| Formula | Space group | Method | Electron effective mass along [001] [m_0] |
|---|---|---|---|
| Al3C3Er | P63/mmc, no. 194 | ML-r2SCAN | 0.6 |
| Fr6Tl3CrBi2F24 | I-42m | ML-r2SCAN | 1.1 |
| BiKS2 | Pm, no. 6 | ML-r²SCAN+rVV10 | 1.1 |
| BaCu2S4Th | Pm, no. 6 | ML-r2SCAN | 0.9 |
| Mg2NbO6Sc | P21/m, no. 11 | ML-r2SCAN | 1.6 |
| CsRbSn2P2 | P3m1 | ML-r²SCAN+rVV10 | 0.4 |
| Dy2HfO5 | P-4n2, no. 118 | ML-r2SCAN | 0.7 |
| BaMgSrTe3 | Pnma, no. 62 | ML-r²SCAN+rVV10 | 0.8 |